Machine-learning estimates, not calculations

* beta-gallium oxide (space group C2/m, no. 12), Mo_{Ga}–Te_{O} pair: ML-hybrid DFT (HSE06) pair binding energy (positive means attraction) for Mo_{Ga}^2+ + Te_{O}^+ → (Mo_{Ga}–Te_{O})^3+ 0.2 eV
* α-alumina (space group R-3c, no. 167), Fe_{Al}–Ga_{Al} pair: ML-predicted hybrid DFT (HSE06) (remark: shallow levels aren't counted) (-/0) charge transition level above the VBM 4.24 eV
* monoclinic ZrO2 (space group P21/c), La on Zr's site next to interstitial Cl: ML-estimated hybrid DFT (HSE06) (remark: shallow levels aren't counted) (2-/-) charge transition level above the VBM 3.77 eV
* 4H-silicon carbide (space group P63mc, no. 186), Ag_{Si}–Be_{Si} pair: ML-hybrid DFT (HSE06) (remark: shallow levels aren't counted) (3-/2-) charge transition level above the VBM 1.84 eV
* bixbyite indium oxide (space group Ia-3, no. 206), B_{In}–W_{In} pair: surrogate hybrid DFT (HSE06) pair binding energy (positive means attraction) for B_{In}^0 + W_{In}^3+ → (B_{In}–W_{In})^3+ 0.6 eV
* cubic Sc2O3 (space group Ia-3), Re on Sc's site next to a vacancy of O: ML-hybrid DFT (HSE06) pair binding energy (positive means attraction) for Re_{Sc}^+ + V_{O}^2+ → (Re_{Sc}–V_{O})^3+ -0.3 eV
* zinc-blende ZnS (space group F-43m), Be on Zn's site next to Zn on S's site: estimated hybrid DFT (HSE06) (remark: shallow levels aren't counted) (2-/-) charge transition level above the VBM 3.27 eV
* monoclinic HfO2 (space group P21/c), Fe on Hf's site next to Li on Hf's site: ML-estimated hybrid DFT (HSE06) (remark: shallow levels aren't counted) (+/2+) charge transition level above the VBM 0.33 eV